1. monolayer Bi2Te3 on Ti(10-10): ML-r²SCAN+rVV10 with HSE06 band edges (remark: this method failed a lab check) electron barrier -0.55 eV
2. 1L-ZrNCl on a Re (0001) electrode: ML-r²SCAN+rVV10 with HSE06 band edges (remark: this method failed a lab check) electron barrier 0.08 eV
3. monolayer PtSe2 on Co(0001): ML-r²SCAN+rVV10 with HSE06 band edges (remark: this method failed a lab check) electron barrier 1.05 eV
4. monolayer WS2 on Bi(01-12): ML-r²SCAN+rVV10 with HSE06 band edges (remark: this method failed a lab check) electron barrier 0.52 eV
5. 1L-ZrS₂ on an Au (111) electrode: ML-r²SCAN+rVV10 with HSE06 band edges (remark: this method failed a lab check) electron barrier 0.33 eV
6. monolayer TiS3 on Au(110): ML-r²SCAN+rVV10 with HSE06 band edges (remark: this method failed a lab check) electron barrier 0.22 eV
7. 1L-α-In₂Se₃ (octahedral In down) on a Fe (110) electrode: ML-r²SCAN+rVV10 with HSE06 band edges (remark: this method failed a lab check) electron barrier 0.01 eV
8. monolayer GeS on PdTe2: ML-r²SCAN+rVV10 with HSE06 band edges (remark: this method failed a lab check) electron barrier 1.44 eV
9. 1L-WS₂ on an Ag (100) electrode: ML-r²SCAN+rVV10 with HSE06 band edges (remark: this method failed a lab check) electron barrier 0.49 eV
10. 1L-Bi₂Te₃ on an IrO₂ (110) electrode: ML-r²SCAN+rVV10 with HSE06 band edges (remark: this method failed a lab check) electron barrier -0.32 eV
11. 1L-h-BN on a Mo (110) electrode: ML-r²SCAN+rVV10 with HSE06 band edges (remark: this method failed a lab check) electron barrier 2.07 eV
12. 1L-α-In₂Se₃ (octahedral In down) on an Al (100) electrode: ML-r²SCAN+rVV10 with HSE06 band edges (remark: this method failed a lab check) electron barrier -0.01 eV
13. monolayer α-In2Se3 (octahedral In down) on RhTe2: ML-r²SCAN+rVV10 with HSE06 band edges (remark: this method failed a lab check) electron barrier -0.15 eV
14. monolayer HfS2 on In(101): ML-r²SCAN+rVV10 with HSE06 band edges (remark: this method failed a lab check) electron barrier 0.24 eV
15. monolayer SnS on TaN(100): ML-r²SCAN+rVV10 with HSE06 band edges (remark: this method failed a lab check) electron barrier 0.72 eV
16. 1L-TiS₃ on a Cu (111) electrode: ML-r²SCAN+rVV10 with HSE06 band edges (remark: this method failed a lab check) electron barrier 0.19 eV
17. 1L-PtS₂ on a NiAl (110) electrode: ML-r²SCAN+rVV10 with HSE06 band edges (remark: this method failed a lab check) electron barrier 1.22 eV
18. 1L-GaSe on a Td-WTe₂ electrode: ML-r²SCAN+rVV10 with HSE06 band edges (remark: this method failed a lab check) electron barrier 1.26 eV
19. 1L-SnO on a ZrC (100) electrode: ML-r²SCAN+rVV10 with HSE06 band edges (remark: this method failed a lab check) electron barrier 1.81 eV
20. 1L-GaSe on a TaS₂ electrode: ML-r²SCAN+rVV10 with HSE06 band edges (remark: this method failed a lab check) electron barrier 2.45 eV
21. monolayer ZrS2 on Ni(100): ML-r²SCAN+rVV10 with HSE06 band edges (remark: this method failed a lab check) electron barrier 0.54 eV
22. 1L-GaTe on a Sb (0001) electrode: ML-r²SCAN+rVV10 with HSE06 band edges (remark: this method failed a lab check) electron barrier 0.53 eV
23. 1L-ZrS₃ on a TiN (100) electrode: ML-r²SCAN+rVV10 with HSE06 band edges (remark: this method failed a lab check) electron barrier 0.15 eV
24. 1L-PtS₂ on a Ta₂Se electrode: ML-r²SCAN+rVV10 with HSE06 band edges (remark: this method failed a lab check) electron barrier 0.45 eV